At the ML-r2SCAN+rVV10 level, melt-quenched amorphous Mg14Se29Te27S30 (remark: a learned potential made the glass) shows a density of 4.19 g/cm³. At the ML-r2SCAN level, intermetallic MnAuBi3 [P21/m] shows a formation energy of 0.00 eV/atom. According to ML-r2SCAN, Ac5Hf10Ag5S12O18 [C2/c] has a static dielectric constant of 22.4. At the ML-r2SCAN+rVV10 level, Fm-3m BaTe(100) on Pnma Zr3N4(100) (remark: this method failed a lab check) shows a work of separation of 0.76 J/m². According to ML-r2SCAN+rVV10 with HSE06 band edges, the trigonal La2O3(01-11)/trigonal ZrS2(0001) heterojunction has a valence offset (film less substrate) of 0.35 eV. At the ML-r2SCAN with HSE06 band edges level, the Rh2P/ZnO(10-10) interface (remark: this method failed a lab check) shows an electron barrier of 0.07 eV. According to ML-r2SCAN, intermetallic Ca3In2Cu6Sn4 [R3m] has a shear modulus of 34.2 GPa. According to ML-r2SCAN+rVV10, Cs2Hf(BO3)2 [R-3m] has a hole mass of 1.97 m_e. According to ML-HSE06, the barium tin phosphide Ba3Sn2P4 [C2/c] has a predicted band gap of 1.29 eV. At the ML-DD-RSH-CAM level, interstitial H in Y2Sc4MoN8 [P-1] (remark: further charges may be stable) shows a transition level above valence band (+1/0) of 1.37 eV. At the ML-r2SCAN+rVV10 level, double-layer Na2Hf(OH)6 (remark: this method failed a lab check) shows a work of separation of 0.456 J/m². At the ML-HSE06 level, intermetallic Co6Os7Pt4 [P-6m2] shows a predicted band gap of 0.00 eV. At the ML-r2SCAN with HSE06 band edges level, the YPt3/GaAs(001) interface (remark: this method failed a lab check) shows an electron barrier of 0.58 eV. At the ML-r2SCAN level, the yttrium selenide Y7Se3 [Fmm2] shows a plasma frequency of 1.60 eV. According to ML-r2SCAN+U, the rhodium molybdenum oxide RhMoO4 [I41md] has a formation energy of -1.60 eV/atom. At the ML-r2SCAN level, RbHB2P2O9 [P21/c] shows a hole mass of 16.3 m_e.